Estimates for ideal, clean interfaces

ML-predicted r2SCAN+rVV10 gives a film of HfGeO₄(001) (I4₁/a) on La₂O₂Se(0001) (P3̄m1) a work of separation of 2.07 J/m².
ML-predicted r2SCAN+rVV10 predicts that a film of CoPt(100) (P4/mmm) on MoO₂(010) (P2₁/c) has a work of separation of 1.89 J/m².
ML-predicted r2SCAN+rVV10 predicts that a film of BaSnF₆(112̄0) (R3̄) on Na₂Se(111) (Fm3̄m) has a work of separation of 0.41 J/m².
ML-predicted r2SCAN+rVV10 predicts that Im-3m Ir3Ge7(110) on Fm-3m Al(110) has a work of separation of 2.3 J/m².
ML-predicted r2SCAN+rVV10 predicts that the Ce(111)/trigonal boria-structured B₂O₃(011̄1) interface (remark: this method failed a lab check: a work of adhesion's change between two substrates) has a work of separation of 0.97 J/m².
ML-predicted r2SCAN+rVV10 predicts that a film of TiH₂(101) (I4/mmm) on TaC(100) (Fm3̄m) has a work of separation of 2.01 J/m².
ML-predicted r2SCAN+rVV10 predicts that a film of ScTe(101̄1) (P6₃/mmc) on Pt(111) (Fm3̄m) has a work of separation of 3.95 J/m².
ML-predicted r2SCAN+rVV10 gives a film of V₃Ge(100) (Pm3̄n) on ZnCO₃(101̄4) (R3̄c) (remark: this method failed a lab check: work of separation) a work of separation of 1.2 J/m².